Surrogate-model predictions

Within surrogate r2SCAN, interstitial Ta diffusion in 4H-SiC (triply positive) is found to have a migration barrier of 2.33 eV.